Machine-learning estimates, not calculations

polar orthorhombic hafnium dioxide, interstitial palladium diffusion, doubly positive / ML-predicted DFT (r2SCAN) / migration barrier: 2.23 eV
3C-carborundum in F-43m, complex formed by arsenic substituting for carbon and a vacancy on the carbon sublattice / surrogate hybrid DFT (HSE06) / association energy (> 0 is attractive) for As_{C}• + V_{C}× → (As_{C}-V_{C})•: 1.09 eV